ML-r2SCAN with HSE06 band edges predicts that a film of V3Pt on AlN (000-1) (remark: this method failed a lab check) has a Schottky barrier to the conduction band of 2.28 eV.
ML-r2SCAN with HSE06 band edges predicts that a film of LaZn4 on Ge (110) (remark: this method failed a lab check) has a Schottky barrier to the conduction band of 0.54 eV.
ML-r2SCAN with HSE06 band edges gives a film of MgIn on c-BN (001) (remark: this method failed a lab check) a Schottky barrier to the conduction band of 3.03 eV.
ML-r2SCAN with HSE06 band edges predicts that a film of YRh on AlN (10-10) (remark: this method failed a lab check) has a Schottky barrier to the conduction band of 2.58 eV.
ML-r2SCAN with HSE06 band edges predicts that a film of Zr3Cu4Si2 on In2AsP (001) (remark: this method failed a lab check) has a Schottky barrier to the conduction band of -0.06 eV.
ML-r2SCAN with HSE06 band edges predicts that a film of NiB on Si (001), with S segregated at the interface (remark: this method failed a lab check) has a Schottky barrier to the conduction band of 0.39 eV.
ML-r2SCAN with HSE06 band edges gives a film of IrSn on GaAs (001) (remark: this method failed a lab check) a Schottky barrier to the conduction band of 0.71 eV.
ML-r2SCAN with HSE06 band edges gives VPt3 on ZnO(0001) (remark: this method failed a lab check) a Schottky barrier to the conduction band of -0.60 eV.